This document contains no calculations or measurements, only machine-learned estimates of what each named method would give. Some random noise has been added.

For Cu3Au(111) deposited over nitrogen at a coverage of 0.19 ML on Co-terminated FeSi-type CoSi(111) (remark: not checked against measurements), surrogate r2SCAN meta-GGA gives the work of adhesion (energy per area to part the interface into relaxed surfaces, leaving the impurity where the energy is lower) as about 1.60 J/m².
The binding energy (positive if they attract) (between neutral defects) that surrogate HSE06 hybrid DFT assigns to a pair made of an interstitial Zr atom and a Zr-for-Si substitution (Zrᵢ–Zr_Si) in zinc blende Si₀.₅Ge₀.₅ (ordered arrangement of the alloy atoms) is 1.8 eV.
Going by surrogate r2SCAN meta-GGA, the interface segregation energy (referenced to the dopant inside the semiconductor, negative if the best interface site attracts it) for tin at a site normally held by Si at the SiGe(110) face beneath a layer of TiNi (remark: an idealized interface) should be -0.3 eV.
Here the pairing energy (neutral pair from neutral constituents, positive = bound) for Cl on Sb's site next to interstitial Na in zinc-blende GaSb (F-43m) is given by surrogate HSE06 hybrid DFT as 0.8 eV.
Result for interstitial gold located at the Si(001)/RhSi boundary (remark: an idealized interface), surrogate r2SCAN meta-GGA level, segregation energy (minimum dopant energy over interface sites minus its energy within the semiconductor): -2.16 eV.
Estimated pair binding energy (neutral defects, isolated defects minus complex) for Fe on Si's site next to interstitial Ta in diamond cubic Si (Fd-3m) (surrogate HSE06 hybrid DFT): 2.7 eV.
Next is one antimony atom in place of a host Si atom at the interface that Si(110) forms with Cu3Se2 (relaxed from COD 9009856) (remark: an idealized interface), where surrogate r2SCAN meta-GGA puts the segregation energy (minimum dopant energy over interface sites minus its energy within the semiconductor) at about -1.1 eV.
Entry for magnesium at a site normally held by Si at an interface site in the TaS2/Si(001) stack (remark: an idealized interface): surrogate r2SCAN meta-GGA segregation energy per atom (most stable interface position minus a position inside the semiconductor) = about -3.24 eV.
The binding energy (positive if they attract) (between neutral defects) that surrogate HSE06 hybrid DFT assigns to Ti on Ge's site next to interstitial Au in diamond-cubic Ge (Fd-3m) is about 1.94 eV.
With surrogate r2SCAN meta-GGA, the bulk-to-interface transfer energy (dopant energy at the best interface site minus that in the semiconductor) for interstitial tungsten at the buried interface of Ni3Sb-covered Si(111) (remark: an idealized interface) is -2.2 eV.
For a layer of Rh(001) on a substrate of rutile-type IrO2(100) with 8.3e14 hydrogen atoms per square centimetre sandwiched between them (remark: not checked against measurements), surrogate r2SCAN meta-GGA gives the work of adhesion (energy per area to part the interface into relaxed surfaces, leaving the impurity where the energy is lower) as 1.8 J/m².
Surrogate r2SCAN meta-GGA puts the segregation energy for bismuth on a host lattice site at the interface of IrO2 on Si(111) (remark: an idealized interface) at -2.5 eV.
We consider a vacancy of Hf next to Re on Zr's site in HfZrO4 (Pc, an ordered alloy), for which the surrogate HSE06 hybrid DFT binding energy of the complex (neutral defects, positive = bound) is 3.04 eV.
For the binding energy (positive if they attract) (between neutral defects) of the In(Hf)–B(i) complex in hafnium zirconate (Pc, No. 7, long-range-ordered alloy), surrogate HSE06 hybrid DFT yields 5.3 eV.
Estimated work of separation (relaxed separated slabs minus the joined interface, per unit area, with the impurity on its preferred side) for the La(001)/Hf-terminated orthorhombic perovskite-type SrHfO3(101) boundary decorated with chlorine impurities at 2.3e14 cm⁻² (remark: this method failed a lab check: a work of adhesion's change between two substrates) (surrogate r2SCAN+rVV10): about 1.53 J/m².
For the vacancy-dopant cluster Te3V in α-Ge after capturing an extra molybdenum atom between lattice sites, the surrogate HSE06 hybrid DFT trap binding energy (last interstitial only, all species neutral, positive if trapped) is 1.4 eV.
